1. CaLu2O4 (Pnma): ML-DFT (r2SCAN) frequency of the highest longitudinal optical (LO) mode at the Γ point 652 1/cm
2. NaSc(SO4)2 (P2_1/m): ML-DFT (r2SCAN) frequency of the highest longitudinal optical (LO) mode at the Γ point 1344 1/cm